Estimated by a model fitted to DFT

ML-predicted r2SCAN+rVV10 run on Co2MnSi(110)/HfN(100) finished: work of separation = 2.8 J/m2
ML-predicted r2SCAN+rVV10 run on Fm-3m VH2(111) on P21/c SrBiO3(011) (remark: this method failed a lab check: work of separation) finished: work of separation = 1.9 J/m2
ML-predicted r2SCAN+rVV10 run on P63/mmc Re(0001) on I4/mcm Ni2B(101) finished: work of separation = 5.2 J/m2
ML-predicted r2SCAN+rVV10 run on P-3m1 CaI2(0001) on P-62m CaP(10-10) finished: work of separation = 0.3 J/m2
ML-predicted r2SCAN+rVV10 run on Cmcm Y3Ge4(001) on R-3m Ba3Nb2O8(0001) (remark: this method failed a lab check: work of separation) finished: work of separation = 1.1 J/m2
ML-predicted r2SCAN+rVV10 run on BiOBr(001)/PtP2(110) finished: work of separation = 0.4 J/m2
ML-predicted r2SCAN+rVV10 run on Tm(10-11)/IrSi(010) finished: work of separation = 4.1 J/m2
ML-predicted r2SCAN+rVV10 run on NiTe2(0001)/YN(100) (remark: this method failed a lab check: work of separation) finished: work of separation = 0.8 J/m2
ML-predicted r2SCAN+rVV10 run on Pt2Ge(10-10)/Ru(0001) finished: work of separation = 3.9 J/m2
ML-predicted r2SCAN+rVV10 run on Fm-3m YN(100) on P4/nmm AgLaOS(001) finished: work of separation = 1.5 J/m2
ML-predicted r2SCAN+rVV10 run on BaMoO3(110)/Sr2Nb2O7(010) (remark: this method failed a lab check: work of separation) finished: work of separation = 1.1 J/m2
ML-predicted r2SCAN+rVV10 run on NiS(02-21)/Pb(100) finished: work of separation = 1.1 J/m2